According to ML-r²SCAN, KNa₂I₁₂Cl₃O₃₆ (#1) (evaluated at temperature T = 300 K) has a Γ_4ph as a percentage of Γ_total for heat-carrying phonons of 14.3.

At the ML-r²SCAN level, K6TeO6 (R-3) (at 300 K) shows a Γ_4ph as a percentage of Γ_total for heat-carrying phonons of 10.2.